Machine-learning estimates, not calculations

## monoclinic ZrO2, nitrogen at an oxygen site paired with an O_i interstitial
surrogate HSE06 results
neutral-state association energy: 1.33 eV

## Hf0.5Zr0.5O2 in hafnia's polar orthorhombic form, with Hf and Zr in alternate (001) planes, substitutional Ti on the Hf site next to C at an interstitial site
surrogate HSE06 results
remark: shallow levels aren't counted
thermodynamic charge transition level (0/-2) from the valence band: 3.74 eV

## HfSiO4 (I41/amd), Cl on O's site next to Zn on Hf's site
ML-predicted HSE06 results
binding energy (positive if they attract) (Cl_O(+1) + Zn_Hf(0) → Cl_O–Zn_Hf(+1)): 1.57 eV

## bulk 2H-WS2, one Mg atom in place of a host W atom next to Lu on the W sublattice
estimated HSE06 results
remark: shallow levels aren't counted
ε(-2/-3) referenced to the valence band edge: 1.4 eV